According to ML-r²SCAN+rVV10 with HSE06 band edges, the NbN(100) [Fm-3m]/SnSb2Te4(0001) [R-3m] interface (remark: this method failed a lab check) has a ΦBn of -0.37 eV. According to an ML model of a dielectric-dependent hybrid with spin–orbit coupling, β-Al0.75In0.5Ga0.75O3/β-Al0.25Ga1.75O3 on β-Al0.75Ga1.25O3(001) (remark: this method failed a lab check) has a CBM of β-Al0.25Ga1.75O3 relative to β-Al0.75In0.5Ga0.75O3 of 0.24 eV. According to ML-r2SCAN, the (1 0 1) surface plane of perovskite SmInO3 has a surface energy of 1.42 J m⁻². According to ML-r2SCAN, Mo1 O6 Sr3 in Pm, #6 (remark: without LO-TO splitting) has an ω_max(Γ) of 786 cm^-1. At the ML-r2SCAN level, Ho2Ni12As7 in P3m1 shows a modulus of rigidity of 54 GPa. At the ML-r²SCAN+D4 level, B2 F16 Rb4 U1 in Imm2, #44 shows a ΔEf of -3.29 eV per atom. According to ML-r²SCAN with HSE06 band edges, a zinc atom occupying a beryllium lattice site (ZnBe) in Be1 Hg1 S2 in Pna2_1, #33 (remark: further charges may be stable) has a trap level Et − Ev (0/+1) of 0.07 eV. At the ML-r²SCAN+rVV10 with HSE06 band edges level, I4/mmm Gd2BiO2(103) on I-42d ZnSiAs2(110) (remark: this method failed a lab check; 4f levels left out) shows a ΦBn of 1.15 eV. According to ML-r2SCAN, the (1 0 0) surface plane of Ca5 Cu2 Ga1 in I4/mcm, #140 has an electron work function of 2.73 eV. According to ML-r²SCAN+U+rVV10, Cd1 Cl9 Cs3 Mn2 in P-3m1, #164 has an estimated energy band gap of 3.56 eV. According to ML-r²SCAN+rVV10 with HSE06 band edges, the NaCl(001)/Ir(001) interface has a ΦBn of 3.17 eV. At the ML-r2SCAN level, La1 Nb7 O12 in P2_1/c, #14 shows an estimated energy band gap of 0.51 eV. According to ML-HSE06, a carbon monovacancy (VC) in C1 O4 Zr1 in I4_1/a, #88 (remark: further charges may be stable) has a trap level Et − Ev (0/+1) of 1.73 eV. According to ML-r2SCAN, the (1 1 -2) surface plane of Ge1 O5 Tb2 in C2/c, #15 (remark: 4f levels left out) has a valence band maximum below the vacuum level of 6.70 eV. According to ML-r2SCAN, the (001) surface of Bi2W2O9 in P-1 (from the bulk band edges) has a valence band maximum below the vacuum level of 7.48 eV. At the ML-r2SCAN level, Ag1 Al2 Cd1 Fe2 Sr1 in Pmma, #51 shows an estimated energy band gap of 0.00 eV.